Throughout this document, values are a machine-learned model's estimates of what the named functional would produce, not calculations or measurements. Some random noise has been added.

For the Ti_i defect at the interface that SiGe(001) forms with Eu (bcc) (remark: an idealized interface), we find the ML-r2SCAN best-site segregation energy (interface minus semiconductor interior) to be -1.2 eV.
Note on a defect pair in tetragonal SrTiO3 with the Pt-on-Ti substitution next to substitutional Zn on the Sr site: binding energy (separated minus paired, all defects neutral) with ML-HSE06 is 0.60 eV.
Q: What is the ML-r2SCAN best-site segregation energy for the Pt3Sn/Ge(001) heterointerface hosting the P-on-Ge substitution (remark: an idealized interface)? A: -1.1 eV.
The ML-r2SCAN number for the interface segregation energy (lowest-energy interface site minus semiconductor bulk site) of the As-on-Si substitution where RhSi meets Si(001) (remark: an idealized interface) is about -0.6 eV.
For the first-neighbour pair formed by one Na atom in place of a host Ge atom and In on a host lattice site in germanium, the ML-HSE06 neutral-state binding energy is 0.53 eV.
The ML-HSE06 number for the neutral-pair binding energy (positive when the pair is more stable than its separate neutral parts) of the nearest-neighbour pair of the F_i defect and an interstitial Sc atom in bulk 2H-MoS2 is 2.3 eV.
[ML-r2SCAN] The solute segregation energy (energy with the dopant at its preferred interface site less that with it in the semiconductor) for the Li_i defect at an interface site in the Pt2Si/Si(111) stack (remark: an idealized interface) is -1.13 eV.
For Se on the Si sublattice at the boundary between SiGe(001) and a film of amorphous Hf0.9Si0.1O1.45N0.36 (remark: an idealized interface; a learned potential made the glass), the bulk-to-interface transfer energy (dopant energy at the best interface site minus that in the semiconductor) expected from ML-r2SCAN is -1.2 eV.
We consider Na at a site normally held by Ce next to the Nb interstitial in CeO2 (Fm-3m), for which the ML-HSE06 neutral complex binding energy is 5.4 eV.
For reference, the ML-HSE06 binding energy (separated minus paired, all defects neutral) for substitutional Au on the Ge site paired with the Li-on-Si substitution at nearest-neighbour distance in SiGe, ordered as zinc blende (the real alloy is random) is 1.9 eV.
The ML-r2SCAN+rVV10 functional places the separation energy per unit area (after relaxation, impurity kept on the side that minimizes the energy) for the Nb(110)-on-LiF(110) (rock salt structure) interface carrying 11.9 atoms of Cl per square nanometre (remark: this method failed a lab check: a work of adhesion's change between two substrates) at 0.4 J/m2.
In the case of the Ba-on-Ti substitution paired with one Cr atom in an interstitial position at nearest-neighbour distance in TiO2 (P42/mnm), the pair binding energy (neutral charge states, negative if unbound) from ML-HSE06 is about 4.38 eV.
The ML-HSE06 prediction for the binding energy (neutral pair relative to its separate neutral parts, positive if bound) of the B interstitial in the first coordination shell of the Pt_i defect in SiGe, ordered as zinc blende (the real alloy is random) is about 1.4 eV.
Question: For a defect pair in cuprite Cu2O with substitutional As on the O site next to Ag at an interstitial site, what is the pair binding energy (neutral charge states, negative if unbound) in ML-HSE06? Answer: 2.3 eV.
Entry for P substituting for O immediately neighbouring Sb occupying one O site in SnO2 (P42/mnm): ML-HSE06 pair stabilization energy (energy saved by combining two neutral defects into a neutral complex) = about 1.14 eV.
The value we adopt for the ML-r2SCAN+rVV10 separation energy per unit area (after relaxation, impurity kept on the side that minimizes the energy) of the Ag(001)/IrO2(101) (rutile structure) junction incorporating 1.2e15 atoms/cm² of C (remark: this method has passed no lab check, and failed one on pairs that react) is 0.4 J/m2.
